Ge/In$_{0.8125}$Al$_{0.1875}$As$_{0.8125}$P$_{0.1875}$ heterojunction, (001) orientation, at the in-plane lattice constant of InP | ML-HSE06 + spin-orbit coupling (remark: this method failed a lab check) | conduction band lineup (In$_{0.8125}$Al$_{0.1875}$As$_{0.8125}$P$_{0.1875}$ measured from Ge) 0.04 eV
InAs/In0.1875Ga0.8125Sb on AlSb(110) | ML-HSE06 + spin-orbit coupling (remark: this method failed a lab check) | conduction band lineup (In$_{0.1875}$Ga$_{0.8125}$Sb measured from InAs) 0.85 eV
Hg$_{0.25}$Cd$_{0.5625}$Mg$_{0.1875}$S/Al$_{0.1875}$Ga$_{0.8125}$As$_{0.875}$P$_{0.125}$ heterojunction, (001) orientation, at the in-plane lattice constant of In$_{0.3125}$Ga$_{0.6875}$As | ML-HSE06 + spin-orbit coupling (remark: this method failed a lab check) | conduction band lineup (Al$_{0.1875}$Ga$_{0.8125}$As$_{0.875}$P$_{0.125}$ measured from Hg$_{0.25}$Cd$_{0.5625}$Mg$_{0.1875}$S) 0.68 eV
In$_{0.125}$Al$_{0.125}$Ga$_{0.75}$As/In$_{0.6875}$Ga$_{0.3125}$As$_{0.875}$P$_{0.125}$ heterojunction, (001) orientation, at the in-plane lattice constant of GaAs | ML-HSE06 + spin-orbit coupling (remark: this method failed a lab check) | conduction band lineup (In$_{0.6875}$Ga$_{0.3125}$As$_{0.875}$P$_{0.125}$ measured from In$_{0.125}$Al$_{0.125}$Ga$_{0.75}$As) -0.42 eV
Ga$_{0.4375}$In$_{0.5625}$As/Al$_{0.6875}$Ga$_{0.3125}$As$_{0.4375}$Sb$_{0.5625}$ heterojunction, (001) orientation, at the in-plane lattice constant of InP | ML-HSE06 + spin-orbit coupling (remark: this method failed a lab check) | conduction band lineup (Al$_{0.6875}$Ga$_{0.3125}$As$_{0.4375}$Sb$_{0.5625}$ measured from In$_{0.5625}$Ga$_{0.4375}$As) 1.05 eV
In$_{0.4375}$Al$_{0.375}$Ga$_{0.1875}$As$_{0.9375}$P$_{0.0625}$/InP heterojunction, (001) orientation, at the in-plane lattice constant of InP | ML-HSE06 + spin-orbit coupling (remark: this method failed a lab check) | conduction band lineup (InP measured from In$_{0.4375}$Al$_{0.375}$Ga$_{0.1875}$As$_{0.9375}$P$_{0.0625}$) -0.11 eV
In0.125Ga0.875As0.5625Sb0.4375/In0.5Ga0.5As on InP(110) | ML-HSE06 + spin-orbit coupling (remark: this method failed a lab check) | conduction band lineup (In$_{0.5}$Ga$_{0.5}$As measured from In$_{0.125}$Ga$_{0.875}$As$_{0.5625}$Sb$_{0.4375}$) -0.36 eV
In0.3125Ga0.6875Sb/InAs on In0.6875Al0.3125Sb(110) | ML-HSE06 + spin-orbit coupling (remark: this method failed a lab check) | conduction band lineup (InAs measured from In$_{0.3125}$Ga$_{0.6875}$Sb) -0.77 eV
GaAs/In$_{0.3125}$Al$_{0.375}$Ga$_{0.3125}$As heterojunction, (001) orientation, at the in-plane lattice constant of InP | ML-HSE06 + spin-orbit coupling (remark: this method failed a lab check) | conduction band lineup (In$_{0.3125}$Al$_{0.375}$Ga$_{0.3125}$As measured from GaAs) 0.19 eV
In$_{0.1875}$Al$_{0.125}$Ga$_{0.6875}$As$_{0.375}$P$_{0.625}$/Zn$_{0.8125}$Cd$_{0.0625}$Mg$_{0.125}$Se heterojunction, (001) orientation, at the in-plane lattice constant of GaAs | ML-HSE06 + spin-orbit coupling (remark: this method failed a lab check) | conduction band lineup (Zn$_{0.8125}$Cd$_{0.0625}$Mg$_{0.125}$Se measured from In$_{0.1875}$Al$_{0.125}$Ga$_{0.6875}$As$_{0.375}$P$_{0.625}$) -0.22 eV
GaP/Al$_{0.75}$In$_{0.25}$P heterojunction, (110) orientation, at the in-plane lattice constant of Ge | ML-HSE06 + spin-orbit coupling (remark: this method failed a lab check) | conduction band lineup (In$_{0.25}$Al$_{0.75}$P measured from GaP) -0.10 eV
Ga$_{0.8125}$In$_{0.1875}$P/Al$_{0.9375}$Ga$_{0.0625}$As$_{0.5}$Sb$_{0.5}$ heterojunction, (110) orientation, at the in-plane lattice constant of Ge | ML-HSE06 + spin-orbit coupling (remark: this method failed a lab check) | conduction band lineup (Al$_{0.9375}$Ga$_{0.0625}$As$_{0.5}$Sb$_{0.5}$ measured from In$_{0.1875}$Ga$_{0.8125}$P) -0.31 eV
In0.25Ga0.75As/Al0.5Ga0.5As0.5625Sb0.4375 on InP(001) | ML-HSE06 + spin-orbit coupling (remark: this method failed a lab check) | conduction band lineup (Al$_{0.5}$Ga$_{0.5}$As$_{0.5625}$Sb$_{0.4375}$ measured from In$_{0.25}$Ga$_{0.75}$As) 0.86 eV
In$_{0.0625}$Ga$_{0.9375}$As$_{0.4375}$P$_{0.5625}$/Al$_{0.5}$Ga$_{0.5}$As$_{0.9375}$P$_{0.0625}$ heterojunction, (001) orientation, at the in-plane lattice constant of InP | ML-HSE06 + spin-orbit coupling (remark: this method failed a lab check) | conduction band lineup (Al$_{0.5}$Ga$_{0.5}$As$_{0.9375}$P$_{0.0625}$ measured from In$_{0.0625}$Ga$_{0.9375}$As$_{0.4375}$P$_{0.5625}$) 0.27 eV
In$_{0.3125}$Ga$_{0.6875}$As$_{0.25}$Sb$_{0.75}$/In$_{0.375}$Al$_{0.625}$As$_{0.1875}$Sb$_{0.8125}$ heterojunction, (110) orientation, at the in-plane lattice constant of Ge | ML-HSE06 + spin-orbit coupling (remark: this method failed a lab check) | conduction band lineup (In$_{0.375}$Al$_{0.625}$As$_{0.1875}$Sb$_{0.8125}$ measured from In$_{0.3125}$Ga$_{0.6875}$As$_{0.25}$Sb$_{0.75}$) 0.13 eV
InAs0.5P0.5/Si on InP(001) | ML-HSE06 + spin-orbit coupling (remark: this method failed a lab check) | conduction band lineup (Si measured from InAs$_{0.5}$P$_{0.5}$) -0.21 eV
Ga$_{0.625}$Al$_{0.375}$As/Al$_{0.125}$Ga$_{0.875}$As$_{0.0625}$Sb$_{0.9375}$ heterojunction, (001) orientation, at the in-plane lattice constant of GaAs | ML-HSE06 + spin-orbit coupling (remark: this method failed a lab check) | conduction band lineup (Al$_{0.125}$Ga$_{0.875}$As$_{0.0625}$Sb$_{0.9375}$ measured from Al$_{0.375}$Ga$_{0.625}$As) -0.10 eV
InSb$_{0.0625}$As$_{0.9375}$/Hg$_{0.0625}$Zn$_{0.8125}$Mg$_{0.125}$Te heterojunction, (110) orientation, at the in-plane lattice constant of AlSb | ML-HSE06 + spin-orbit coupling (remark: this method failed a lab check) | conduction band lineup (Hg$_{0.0625}$Zn$_{0.8125}$Mg$_{0.125}$Te measured from InAs$_{0.9375}$Sb$_{0.0625}$) 1.49 eV
GaP/Al$_{0.5}$In$_{0.5}$P heterojunction, (001) orientation, at the in-plane lattice constant of GaAs | ML-HSE06 + spin-orbit coupling (remark: this method failed a lab check) | conduction band lineup (In$_{0.5}$Al$_{0.5}$P measured from GaP) 0.10 eV
Ge0.875Sn0.125/Si0.53125Ge0.46875 on Si(001) | ML-HSE06 + spin-orbit coupling (remark: this method failed a lab check) | conduction band lineup (Si$_{0.53125}$Ge$_{0.46875}$ measured from Ge$_{0.875}$Sn$_{0.125}$) -0.09 eV
ZnTe/Zn$_{0.25}$Cd$_{0.75}$Se$_{0.875}$Te$_{0.125}$ heterojunction, (001) orientation, at the in-plane lattice constant of CdSe$_{0.6875}$Te$_{0.3125}$ | ML-HSE06 + spin-orbit coupling (remark: this method failed a lab check) | conduction band lineup (Zn$_{0.25}$Cd$_{0.75}$Se$_{0.875}$Te$_{0.125}$ measured from ZnTe) -1.12 eV
InAs/In$_{0.1875}$Al$_{0.6875}$Ga$_{0.125}$As$_{0.375}$Sb$_{0.625}$ heterojunction, (001) orientation, at the in-plane lattice constant of GaSb | ML-HSE06 + spin-orbit coupling (remark: this method failed a lab check) | conduction band lineup (In$_{0.1875}$Al$_{0.6875}$Ga$_{0.125}$As$_{0.375}$Sb$_{0.625}$ measured from InAs) 1.21 eV
GaAs0.0625Sb0.9375/AlP on GaAs(001) | ML-HSE06 + spin-orbit coupling (remark: this method failed a lab check) | conduction band lineup (AlP measured from GaAs$_{0.0625}$Sb$_{0.9375}$) -0.45 eV
Ge$_{0.65625}$Si$_{0.34375}$/GaAs heterojunction, (001) orientation, at the in-plane lattice constant of GaP$_{0.8125}$Sb$_{0.1875}$ | ML-HSE06 + spin-orbit coupling (remark: this method failed a lab check) | conduction band lineup (GaAs measured from Si$_{0.34375}$Ge$_{0.65625}$) 0.08 eV
CdSe$_{0.0625}$S$_{0.9375}$/In$_{0.625}$Ga$_{0.375}$As$_{0.5}$P$_{0.5}$ heterojunction, (001) orientation, at the in-plane lattice constant of InP | ML-HSE06 + spin-orbit coupling (remark: this method failed a lab check) | conduction band lineup (In$_{0.625}$Ga$_{0.375}$As$_{0.5}$P$_{0.5}$ measured from CdS$_{0.9375}$Se$_{0.0625}$) 0.08 eV
Al$_{0.125}$In$_{0.875}$As/InP$_{0.1875}$As$_{0.8125}$ heterojunction, (001) orientation, at the in-plane lattice constant of In$_{0.75}$Al$_{0.25}$As | ML-HSE06 + spin-orbit coupling (remark: this method failed a lab check) | conduction band lineup (InAs$_{0.8125}$P$_{0.1875}$ measured from In$_{0.875}$Al$_{0.125}$As) -0.09 eV
In$_{0.0625}$Al$_{0.0625}$Ga$_{0.875}$Sb/AlSb heterojunction, (001) orientation, at the in-plane lattice constant of AlP$_{0.3125}$Sb$_{0.6875}$ | ML-HSE06 + spin-orbit coupling (remark: this method failed a lab check) | conduction band lineup (AlSb measured from In$_{0.0625}$Al$_{0.0625}$Ga$_{0.875}$Sb) 0.06 eV
Zn$_{0.625}$Mg$_{0.375}$S$_{0.9375}$Te$_{0.0625}$/AlP$_{0.3125}$As$_{0.6875}$ heterojunction, (001) orientation, at the in-plane lattice constant of Si$_{0.5625}$Ge$_{0.4375}$ | ML-HSE06 + spin-orbit coupling (remark: this method failed a lab check) | conduction band lineup (AlAs$_{0.6875}$P$_{0.3125}$ measured from Zn$_{0.625}$Mg$_{0.375}$S$_{0.9375}$Te$_{0.0625}$) -0.13 eV
In0.75Al0.25As0.3125P0.125Sb0.5625/Zn0.3125Mg0.6875Te on CdTe(001) | ML-HSE06 + spin-orbit coupling (remark: this method failed a lab check) | conduction band lineup (Zn$_{0.3125}$Mg$_{0.6875}$Te measured from In$_{0.75}$Al$_{0.25}$As$_{0.3125}$P$_{0.125}$Sb$_{0.5625}$) 1.19 eV
In$_{0.6875}$Al$_{0.3125}$As$_{0.4375}$P$_{0.5625}$/Mg$_{0.75}$Zn$_{0.25}$Se heterojunction, (001) orientation, at the in-plane lattice constant of InP | ML-HSE06 + spin-orbit coupling (remark: this method failed a lab check) | conduction band lineup (Zn$_{0.25}$Mg$_{0.75}$Se measured from In$_{0.6875}$Al$_{0.3125}$As$_{0.4375}$P$_{0.5625}$) 0.36 eV
Ga$_{0.625}$In$_{0.375}$Sb/GaSb heterojunction, (001) orientation, at the in-plane lattice constant of GaSb | ML-HSE06 + spin-orbit coupling (remark: this method failed a lab check) | conduction band lineup (GaSb measured from In$_{0.375}$Ga$_{0.625}$Sb) 0.13 eV
Al$_{0.375}$In$_{0.625}$P/MgS heterojunction, (001) orientation, at the in-plane lattice constant of InP | ML-HSE06 + spin-orbit coupling (remark: this method failed a lab check) | conduction band lineup (MgS measured from In$_{0.625}$Al$_{0.375}$P) 0.39 eV